ScPd on CdTe(001) / ML-r2SCAN / interface energy E_int: 0.03 J/m^2
amorphous barium zirconium oxide (Zr/(Ba+Zr) = 0.43) / ML-r2SCAN+rVV10 (remark: a learned potential made the glass) / mass density: 5.28 g/cm3